Machine-learning estimates, not calculations

Formula & Symmetry & System & Functional & Remark & Result \\
\hline
bixbyite diindium trioxide & - & interstitial F adjacent to a Ca-on-In substitution (F$_{\mathrm{i}}$–Ca$_{\mathrm{In}}$) & ML-HSE06 & - & binding energy (positive if they attract) (Ca_In(-1) + F_i(0) → Ca_In–F_i(-1)) 0.55 eV \\
α-Al2O3 & R-3c & Te on O's site next to a vacancy of Al & ML-estimated HSE06 & - & binding energy (positive if they attract) (between neutral defects) 6.21 eV \\
indium gallium zinc oxide (InGaZnO$_{4}$) & P2/m & Sc-on-In substitution adjacent to an As-on-Zn substitution (ScIn–AsZn), atomically ordered alloy & ML-predicted HSE06 & shallow levels aren't counted & transition level above valence band (+3/+2) 1.69 eV \\
β-Ga2O3 & C2/m & La on Ga's site next to S on O's site & ML-HSE06 & - & binding energy (positive if they attract) (Fermi level at the conduction band's bottom) -0.24 eV \\
hafnium(IV) silicate (HfSiO$_{4}$) & I4$_{1}$/amd & interstitial Fe adjacent to an Al-on-Si substitution (Fe$_{\mathrm{i}}$–Al$_{\mathrm{Si}}$) & ML-estimated HSE06 & - & binding energy (positive if they attract) (Al_Si(-1) + Fe_i(0) → Al_Si–Fe_i(-1)) 0.18 eV \\
monoclinic HfO2 & P21/c & Al on Hf's site next to interstitial Be & ML-HSE06 & - & binding energy (positive if they attract) (between neutral defects) 4.11 eV \\
gallium mononitride (GaN) & - & interstitial C adjacent to a Sr-on-Ga substitution (C$_{\mathrm{i}}$–Sr$_{\mathrm{Ga}}$) & ML-HSE06 & shallow levels aren't counted & transition level above valence band (0/-1) 2.43 eV \\
indium monophosphide (InP) & - & Te-on-P substitution adjacent to a Sc-on-In substitution (TeP–ScIn) & ML-HSE06 & - & binding energy (positive if they attract) (Fermi level at the valence band's top) 0.08 eV \\
tetragonal strontium titanium trioxide & I4/mcm & diffusion of the I$_{\mathrm{O}}$-V$_{\mathrm{O}}$ complex, +1 charge state & ML-r2SCAN & - & migration barrier 2.18 eV \\
rhombohedral lanthanum aluminium oxide & R$\bar{3}$c & vacancy on the La sublattice adjacent to an As-on-Al substitution (VLa–AsAl) & ML-predicted HSE06 & - & binding energy (positive if they attract) (As_Al(0) + v_La(-3) → As_Al–v_La(-3)) 0.23 eV \\
m-zirconium(IV) oxide & - & P-on-Zr substitution adjacent to an Al-on-Zr substitution (PZr–AlZr) & estimated HSE06 & shallow levels aren't counted & transition level above valence band (-2/-4) 5.05 eV \\
beta-carborundum & - & interstitial Be adjacent to a Se-on-C substitution (Be$_{\mathrm{i}}$–Se$_{\mathrm{C}}$) & estimated HSE06 & shallow levels aren't counted & transition level above valence band (+4/+2) 1.05 eV \\
carbon (C) & Fd$\bar{3}$m & Sn on a lattice site adjacent to Ga on a lattice site (SnC–GaC) & surrogate HSE06 & shallow levels aren't counted & transition level above valence band (0/-1) 3.44 eV \\
zirconium(IV) silicate (ZrSiO$_{4}$) & I4$_{1}$/amd & Mn-on-Zr substitution adjacent to a Hf-on-Zr substitution (MnZr–HfZr) & estimated HSE06 & - & binding energy (positive if they attract) (Hf_Zr(0) + Mn_Zr(+1) → Hf_Zr–Mn_Zr(+1)) 0.01 eV \\
germanium (Ge) & - & interstitial Cr adjacent to interstitial Be (Cr$_{\mathrm{i}}$–Be$_{\mathrm{i}}$) & estimated HSE06 & - & binding energy (positive if they attract) (Be_i(0) + Cr_i(+1) → Be_i–Cr_i(+1)) 0.98 eV \\
2H-moly disulfide & - & interstitial Cr adjacent to a Zn-on-Mo substitution (Cr$_{\mathrm{i}}$–Zn$_{\mathrm{Mo}}$) & surrogate HSE06 & - & binding energy (positive if they attract) (Zn_Mo(-2) + Cr_i(+1) → Zn_Mo–Cr_i(-1)) 2.51 eV \\